According to ML-r²SCAN+rVV10, a Cd(10-10) contact to monolayer BiOCl has an unrelaxed work of separation W$_{sep}$ of 0.27 J m-2.